According to ML-r2SCAN meta-GGA, Hf9Al12In14Co (Cmmm) has a single-crystal elastic constant C11 of 175 GPa.

At the ML-r2SCAN+rVV10 level, Ba6La4ScAs4P4 (R-3, No. 148) shows an imaginary part of the dielectric constant due to interband transitions at 3 eV of 9.

According to ML-r2SCAN meta-GGA, MnW4O8 (C2/m, No. 12) has a lowest free-carrier plasma energy of 0.4 eV.

According to ML-r2SCAN meta-GGA, ordered Ca2As1.5P1.5Ir3Pd (P4mm, No. 99) has a spectral position of the reflectivity minimum of 479 nm.

At the ML-r2SCAN+U shifted to the HSE06 gap level, KCoB4O6F3 (P21/c, No. 14) shows an optical birefringence (λ → ∞) of 0.05.

At the ML-r2SCAN + SOC level, CsPaBr14 (P1, No. 1) shows a SOC-induced valence-band spin splitting of 26.8 meV.

At the ML-r2SCAN meta-GGA level, Sc3RhIn3Sn2 (P-62m, No. 189) shows an imaginary part of the dielectric constant due to interband transitions at 1.5 eV of 23.

At the ML-r2SCAN meta-GGA level, Sr2MgAg2 (P4/mbm, No. 127) shows a lowest free-carrier plasma energy of 4.1 eV.

At the ML-r2SCAN+rVV10 level, a film of β-Co(111) on CoPt(101) shows an interfacial contact potential of 0.1 eV.

According to ML-r2SCAN+rVV10, KCs2NbSe4 (I-42m, No. 121) has an electron DOS mass m_de of 1.4 m0.

At the ML-r2SCAN meta-GGA level, CaY2Pd3 (P4/mmm) shows an Im(ε) at 633 nm of 9.

At the ML-r2SCAN+rVV10 level, ordered Mg0.5Cd0.5Te (I-42d, No. 122) (at T = 300 K) shows a lattice heat conductivity of 5 W/m-K.